Crystal; Space group; Case; Functional; Remark; Result
Sr0.5Ca0.5SnO3/BiLaO3 on LSAT(001); -; -; an ML model of a dielectric-dependent hybrid with spin–orbit coupling; this method failed a lab check; conduction band offset (BiLaO₃ relative to Sr₀.₅Ca₀.₅SnO₃) 0.09 eV
amorphous 70.1SiO₂–22.1B₂O₃–3.9Na₂O–3.9Al₂O₃ (mol%); -; -; ML-r2SCAN with HSE06's shift; "a learned potential made the glass; this method failed a lab check"; estimated Tauc gap energy ET 7.69 eV
Na₂CaCdS₃O₁₂; #2; -; ML-DFT-r2SCAN; -; estimated band gap 5.23 eV
Sr4Ca8Pd3O18; P-1; (101) surface, from the bulk band edges; ML-DFT-r2SCAN; -; E_vac − E_VBM 4.04 eV
ZrLaPd₂Al₄; #38; -; ML-DFT-r2SCAN; -; estimated band gap 0.00 eV
Rh₆SnS₂; #107; -; ML-DFT-r2SCAN; -; formation energy -0.38 eV/atom
SnS₂(0001)/InGaAs₂(100) [zincblende (110)] heterojunction; -; -; ML-r2SCAN+rVV10 with HSE06 band edges; -; valence band offset (SnS₂ relative to InGaAs₂) -2.01 eV
Pt₂Ag₃; #166; -; ML-r2SCAN+rVV10; -; estimated band gap 0.00 eV
GaNbO₄; #152; neutral O vacancy, O-rich conditions; ML-DFT-r2SCAN; -; defect formation enthalpy ΔHf 4.68 eV
SrPtCd₄; #187; -; ML-r2SCAN, from the Fermi surface; -; mean plasma frequency 5.32 eV
Sr2InGe3; Pnma; -; ML-DFT-r2SCAN; -; bulk elastic modulus 44.0 GPa
amorphous Ga₁₁Ge₅Te₅₅S₂₉; -; -; ML-r2SCAN+rVV10; a learned potential made the glass; dens. 4.81 g/cm³